MgRhTe (F-43m), (211) surface
functional: ML-r²SCAN+rVV10
γ_surf: 1.1 J/m^2

VSr₃NaO₆ (R3̄c, no. 167)
functional: ML-PBEsol
formation energy from the elements: -2.7 eV atom⁻¹